compound, space group, method, remark, result
Cs3SnGe3Br15F4, "P63/m, no. 176", ML-r2SCAN meta-GGA, -, Poisson ratio 0.260
As, Cmcm, ML-r²SCAN+rVV10, -, lowest plasmon 17.0 eV
VCd3Cu7Ge3O15, "P-1, no. 2", ML-r²SCAN shifted to the HSE06 gap+SOC, -, refractive index at long wavelengths 2.18
Os(0001) on MoSi2(110) (molybdenum disilicide structure), -, ML-r²SCAN+rVV10, this method failed a lab check, contact angle 65 degrees
KBi2NbO6, "C2/m, no. 12", ML-r2SCAN meta-GGA, -, strongest infrared line 301 cm-1
Na3Al2H9, "P63/mmc, no. 194", ML-r2SCAN meta-GGA, -, distance to the next conduction band 0.34 eV
Mg2Ta2BiPO11, "P-1, no. 2", ML-r2SCAN meta-GGA, -, electron polaron mass 5.4 m_e
Sr4YCoAg4Rh, P4/nmm, ML-r2SCAN meta-GGA, -, Debye temperature 199 K